Cmcm YGe3(010) on F-43m BeS(110) | ML-r2SCAN+rVV10 with HSE06 band edges (remark: this method failed a lab check) | Schottky barrier height for electrons 1.12 eV
BaSi(PO4)2 (#12), barium–silicon anti-site defect pair, charge: 0 | ML-r2SCAN | formation energy of a pair of neighbouring anti-site defects 8.06 eV